Estimates for ideal, clean interfaces

Pm-3m RuAl(110) on P63/mmc Ru(10-10)
functional: ML-estimated r2SCAN+rVV10
work of separation: 4.8 J/m²

Zr₅Ge₃(101̄0) [P6₃/mcm]/Co₂Si(100) [Pnma]
functional: ML-estimated r2SCAN+rVV10
work of separation: 5 J/m²